Estimated by a model fitted to DFT

1. crystalline InGaZnO4, with Ga and Zn ordered in rows, Ga substituting for Zn next to a Zn_i interstitial: ML-estimated HSE06 binding energy of the pair in charge state +1 0.29 eV
2. rutile SnO2, first-neighbour pair formed by one Si atom in place of a host Sn atom and a single Al atom replacing Sn: ML-estimated HSE06 binding energy (positive if they attract) (Al_Sn(-1) + Si_Sn(0) → Al_Sn–Si_Sn(-1)) 0.07 eV